# Properties predicted by machine learning for possibly hypothetical materials (not calculations)

Ta7Ni7Bi3As14Pd2 in #194, neutral vacant Ta site (Va_{Ta}), Ta-rich; ML-DFT-r2SCAN; formation enthalpy 2.7 eV
SrNbSbO6 in #149; ML-DFT-r2SCAN; hole mass 5 m₀
(100)-oriented Sr2PdAu3Zn4 surface in #115; ML-DFT-r2SCAN; surface energy 0.9 J/m^2
KCa3Pb3Cl13 in R3; ML-DFT-r2SCAN; bulk modulus 22 GPa